# Predictions of a model fitted to DFT for materials that may not exist

[ML-r2SCAN+rVV10 with HSE06 band edges] R-3m Ba3V2O8(01-12) on Cmcm MgTi2O5(001): valence band lineup (Ba3V2O8 measured from MgTi2O5) = -0.4 eV
[ML-r2SCAN+U] MnK2F5 in C2/c, no. 15 (remark: without LO-TO splitting): top zone-centre optical mode = 584 1/cm